ML estimates (not simulated directly)

We ran ML-r²SCAN+rVV10 with HSE06 band edges on a substitutional Mn impurity at the P site in GaAlP2 in I-42d (in the growth that favours it most) (remark: further charges may be stable) and found that its formation energy ΔEf with the Fermi level at the center of the bandgap is 2.3 eV.

When a substitutional Cl impurity at the O site in Ti2SnO6 in P-31m is calculated with an ML model of the study of a defect (r²SCAN, against HSE06's band edges) (remark: further charges may be stable), the defect formation energy for a midgap Fermi level, minimized over the allowed atomic chemical potentials is 1.2 eV.

When interstitial H in Cu2BeSnSe4 in I-4 (in the growth that favours it most) is calculated with ML-r²SCAN with HSE06 band edges (remark: further charges may be stable), the formation energy ΔEf with the Fermi level at the center of the bandgap is 1.7 eV.

When Ti on Ta's site in CaBi2Ta2O9 in Cmc21 (in the growth that favours it most) is calculated with ML-r²SCAN with HSE06 band edges (remark: further charges may be stable), the formation energy ΔEf with the Fermi level at the center of the bandgap is 0.2 eV.

We ran ML-r²SCAN with HSE06 band edges on a Mg vacancy in Mg2SiO4 in P-3m1 (in the growth that favours it most) (remark: further charges may be stable) and found that its formation energy ΔEf with the Fermi level at the center of the bandgap is 1.2 eV.

We ran ML-r²SCAN with HSE06 band edges on interstitial H in Ag7PSe6 in P213 (in the growth that favours it most) (remark: further charges may be stable) and found that its formation energy ΔEf with the Fermi level at the center of the bandgap is 1.1 eV.

We ran ML-r²SCAN with HSE06 band edges on interstitial Nb in Ag2BiNbO6 in R3 (in the growth that favours it most) (remark: further charges may be stable) and found that its formation energy ΔEf with the Fermi level at the center of the bandgap is 3.0 eV.

When a substitutional F impurity at the O site in BaSr2O3 in P-3m1 (in the growth that favours it most) is calculated with ML-r²SCAN with HSE06 band edges (remark: further charges may be stable), the formation energy ΔEf with the Fermi level at the center of the bandgap is -1.2 eV.

We ran ML-r²SCAN with HSE06 band edges on a Ba-on-Sr antisite defect in SrBaZnP2 in P2/m (in the growth that favours it most) (remark: further charges may be stable) and found that its formation energy ΔEf with the Fermi level at the center of the bandgap is 0.2 eV.

We ran ML-r²SCAN with HSE06 band edges on interstitial H in double perovskite Ba2InNbO6 (in the growth that favours it most) (remark: further charges may be stable) and found that its formation energy ΔEf with the Fermi level at the center of the bandgap is 1.1 eV.

When a Ge-on-Ca antisite defect in CaGeP2 in Pna21 (in the growth that favours it most) is calculated with ML-r²SCAN with HSE06 band edges (remark: further charges may be stable), the formation energy ΔEf with the Fermi level at the center of the bandgap is 0.8 eV.

When a Ho-on-Ba antisite defect in Ba3Ho4O9 in R32 (in the growth that favours it most) is calculated with ML-r²SCAN with HSE06 band edges (remark: further charges may be stable), the formation energy ΔEf with the Fermi level at the center of the bandgap is 0.0 eV.

We ran ML-r²SCAN with HSE06 band edges on an O vacancy in Ga15Sn8IrO32 in P1 (in the growth that favours it most) (remark: further charges may be stable) and found that its formation energy ΔEf with the Fermi level at the center of the bandgap is 1.2 eV.

We ran ML-r²SCAN+rVV10 with HSE06 band edges on a substitutional F impurity at the S site in Zn2P2S6 in C2/m (in the growth that favours it most) (remark: further charges may be stable) and found that its formation energy ΔEf with the Fermi level at the center of the bandgap is 1.1 eV.

When Mn vacancy in Mn2HfSe4 in P21/m (in the growth that favours it most) is calculated with ML-r²SCAN+rVV10 with HSE06 band edges (remark: further charges may be stable), the formation energy ΔEf with the Fermi level at the center of the bandgap is 0.0 eV.

When O vacancy in Na2VO2(AsO4) in P-1 (in the growth that favours it most) is calculated with ML-r²SCAN with HSE06 band edges (remark: further charges may be stable), the formation energy ΔEf with the Fermi level at the center of the bandgap is 0.5 eV.

When interstitial Pd in GeSi7 in P-43m is calculated with an ML model of the study of a defect (r²SCAN, against HSE06's band edges) (remark: further charges may be stable), the defect formation energy for a midgap Fermi level, minimized over the allowed atomic chemical potentials is 2.0 eV.

When a substitutional Co impurity at the Al site in Al2O3 in R-3c is calculated with an ML model of the study of a defect (r²SCAN, against HSE06's band edges, with one trapped carrier's self-interaction removed) (remark: further charges may be stable), the defect formation energy for a midgap Fermi level, minimized over the allowed atomic chemical potentials is 0.3 eV.

When interstitial H in CaZrO3 in Pnma is calculated with an ML model of the study of a defect (r²SCAN, against HSE06's band edges) (remark: further charges may be stable), the defect formation energy for a midgap Fermi level, minimized over the allowed atomic chemical potentials is 0.7 eV.

We ran ML-r²SCAN with HSE06 band edges on Cu on Ge's site in Cu2ZnGeS4 in Pmn21 (in the growth that favours it most) (remark: further charges may be stable) and found that its formation energy ΔEf with the Fermi level at the center of the bandgap is 1.3 eV.

When Co vacancy in CoSiTe in Pbca (in the growth that favours it most) is calculated with ML-r²SCAN with HSE06 band edges (remark: further charges may be stable), the formation energy ΔEf with the Fermi level at the center of the bandgap is 2.4 eV.

When interstitial H in Ac6YScO12 in P1 is calculated with an ML model of the study of a defect (r²SCAN, against HSE06's band edges) (remark: further charges may be stable), the defect formation energy for a midgap Fermi level, minimized over the allowed atomic chemical potentials is 0.5 eV.

We ran ML-r²SCAN with HSE06 band edges on interstitial H in AgCu2PS4 in Pmn21 (in the growth that favours it most) (remark: further charges may be stable) and found that its formation energy ΔEf with the Fermi level at the center of the bandgap is 1.9 eV.

When a substitutional Nb impurity at the Hf site in Hf3GeO8 in I-42m (in the growth that favours it most) is calculated with ML-r²SCAN with HSE06 band edges (remark: further charges may be stable), the formation energy ΔEf with the Fermi level at the center of the bandgap is 0.7 eV.